These calculated values have been blurred a little, so none is exact.

The hole barrier for monolayer ZrSe2 contacted by In(001) (remark: this method failed a lab check: a barrier's change between two contacts, against spectra), according to approximate r2SCAN+rVV10 with HSE06 band edges, is about 1.06 eV.
Going by approximate HSE06 hybrid DFT, the transition level below conduction band (+1/0) for a defect pair of a lithium substitutional on magnesium and a boron substitutional on magnesium (Li_Mg–B_Mg) in magnesium oxide (MgO) (Fm-3m) should be 6.36 eV.
For BiOBr/SnS2 bilayer, we find the approximate r2SCAN+rVV10 with HSE06 band edges electron barrier from the lower sheet into the upper to be about -0.08 eV.
Turning to diffusion of interstitial cobalt in rutile TiO2 (P4_2/mnm, 3+ charge state) (remark: 1 of the search's elastic bands or relaxations gave no result, which could hide a lower path; The test that the top is a first-order saddle didn't settle; At the highest saddle the closed shell isn't the lowest electronic state; If the spin changes on the way, to 2 unpaired electrons, the barrier in r2SCAN could be as low as 1.09 eV; If the spin changes on the way, to 2 unpaired electrons, the barrier in HSE06 could be as low as 0.88 eV; If the spin changes on the way, to 4 unpaired electrons, the barrier in r2SCAN in the smaller cell could be as low as 1.37 eV), the approximate r2SCAN meta-GGA migration barrier (along [0 0 1]) amounts to about 2.1 eV.
Applied to a defect pair of a germanium substitutional on aluminum and a gallium substitutional on aluminum (Ge_Al–Ga_Al) in wurtzite AlN, approximate HSE06 hybrid DFT gives the metastable transition level above valence band (0/-1) as 4.2 eV.
What does approximate r2SCAN meta-GGA give for the migration barrier (in all three dimensions) of diffusion of tantalum-site silicon via tantalum vacancies in rocksalt TaC (Fm-3m) (remark: The lowest form has the vacancy as far from the guest as the definition allows, so they may repel, and be kept together only by the definition)? about 4.17 eV.
If approximate dielectric-dependent hybrid + spin-orbit coupling is used for the LaAlxY1−xO3 (x = 0.5)/LaxBi1−xScO3 (x = 0.5) heterojunction (substrate: LaInO3(001)) (remark: this method failed a lab check: barrier for electrons), the resulting electron barrier from the first layer into the second is -1.9 eV.
What does approximate r2SCAN+rVV10 give for the work of separation of P63/mmc Tl(10-10) on P4/mmm TiAl(110)? 1.61 J/m².
For the segregation energy (from the interior of InP) of In0.5Al0.5As on InP(001) with Cu incorporated interstitially at the interface (1.43×10¹⁴ per cm²), approximate r2SCAN meta-GGA yields 0.1 eV.
The approximate r2SCAN+rVV10 prediction for the unrelaxed work of separation of monolayer SnSe2 contacted by Rh(111) (remark: the sheet didn't stay whole) is about 5.1 J/m².
The approximate r2SCAN+rVV10 value of the work of separation for cubic InP(110) on top of cubic InSb(110) is 0.84 J/m².
The approximate HSE06 hybrid DFT binding energy (positive if they attract) (between neutral defects) for a defect pair of a hydrogen interstitial defect and a fluorine substitutional on oxygen (H_i–F_O) in HfSiO4 (I4_1/amd) is 4.24 eV.
Method: approximate HSE06 hybrid DFT; property: binding energy (positive if they attract) (between neutral defects); structure: a defect pair of a zinc substitutional on gallium and a fluorine substitutional on nitrogen (Zn_Ga–F_N) in α-GaN; value: about 3.27 eV.
In approximate r2SCAN meta-GGA, the solute-vacancy binding energy (positive if they attract) associated with diffusion of ruthenium-site manganese via ruthenium vacancies in hcp Ru (P6_3/mmc) is 0.13 eV.
Turning to a defect pair of a sulfur substitutional on oxygen and a lithium substitutional on zinc (S_O–Li_Zn) in wurtzite ZnO (remark: Li_Zn–S_O(+3) has rearranged away from the named sites; Li_Zn–S_O(+3) may not be converged), the approximate HSE06 hybrid DFT metastable transition level below conduction band (+3/+2) amounts to about 1.0 eV.
When Fe replacing Al, Ga or In at the interface of In0.5Al0.5As grown on (001) In0.5Ga0.5As (1.44×10¹⁴ per cm²) is treated with approximate r2SCAN meta-GGA, the shift of the band offsets (In0.5Al0.5As less In0.5Ga0.5As) is -0.01 eV.
